Estimated by a model fitted to DFT

Compound	Method	Remark	Work of separation [J/m²]
Pd3S(110)/Re(0001) interface	ML-r²SCAN+rVV10	-	3.48
Mo(110)–FeB-structured TiSi(210) interface	ML-r²SCAN+rVV10	this method has passed no lab check, and failed one on pairs that react	4.12
V5Si3(110)/NbAu2(10-10) interface	ML-r²SCAN+rVV10	-	4.56
InAs(111)A/Sb2Te2Se(0001) interface	ML-r²SCAN+rVV10	-	0.31
As2Se3(010)/BaZrO3(110) interface	ML-r²SCAN+rVV10	-	0.58
K(100)/tetragonal MoO2(001) interface	ML-r²SCAN+rVV10	-	0.93
Cu3Au(111)/HgCdTe2(001) [zincblende (100)] interface	ML-r²SCAN+rVV10	this method failed a lab check: work of separation	1.04
RuAl(110)–rock salt-structured ZrN(001) interface	ML-r²SCAN+rVV10	this method has passed no lab check, and failed one on pairs that react	3.02
Nb3S4(10-10)/Ru(0001) interface	ML-r²SCAN+rVV10	-	2.42
TmAu(110)/Fe2B(001) interface	ML-r²SCAN+rVV10	-	3.3
Ni(110)/Th3P4(110) interface	ML-r²SCAN+rVV10	this method failed a lab check: work of separation	3.38
Im-3m Nb(110) on Cmcm YSi(001)	ML-r²SCAN+rVV10	-	2.83
P213 RuGe(100) on Pnnm OsSb2(101)	ML-r²SCAN+rVV10	-	2.67
InGaP2(100) [zincblende (110)]/SiO2(100) (P41212) interface	ML-r²SCAN+rVV10	-	1.66
AlPO4(0001)/Se(10-10) interface	ML-r²SCAN+rVV10	-	0.5
Fm-3m Th(111) on I-42d CuGaSe2(110)	ML-r²SCAN+rVV10	this method failed a lab check: work of separation	2.17